Crystal  Symmetry  Functional  Result
Pt(001) on Y2SiO5(001) (X2 oxyorthosilicate structure)  -  ML-r2SCAN+rVV10 with HSE06 band edges  φ_Bn 4.1 eV
BeSiAs2  No. 115  ML-r2SCAN  electron effective mass m* 0.3 m_e